A fitted model's guesses for known or invented materials (not simulated directly)

Compound	Space group	Case	Method	Remark	Result
Cs2ORb4	I4_1/acd	-	ML-r2SCAN	-	estimated band gap 0.00 eV
PdCu3(111) contact on BaZrO3(100), lattice match 3	-	-	ML-r2SCAN+rVV10 with HSE06 band edges	this method failed a lab check	φBn 1.70 eV
Sc2CuSi2	P4/mbm	(211) surface	ML-r2SCAN	-	γ_surf 1.48 J/m^2
Ba2RuO5	I4mm	-	ML-r2SCAN	-	ε_inf 4.07